Surrogate-model predictions

According to ML-estimated HSE06, Ti at a site normally held by C adjacent to the Cu interstitial in 4H-SiC (P63mc) (remark: shallow levels aren't counted) has a (+2/+1) level measured from the valence band maximum of 0.5 eV.
At the ML-HSE06 level, the first-neighbour pair formed by a single O interstitial and the Ag_Hf substitutional defect in monoclinic HfO2 shows an energy released by the reaction Ag_Hf(-2) + O_i(0) → Ag_Hf–O_i(-2) of 0.79 eV.